# Machine-learning estimates for possibly hypothetical materials (not first-principles results)

Within ML-r2SCAN+U, the (110) surface of YNiB<sub>3</sub>O<sub>7</sub> (Cmme, No. 67) (from the bulk band edges) is found to have an ionization potential of 7.45 eV.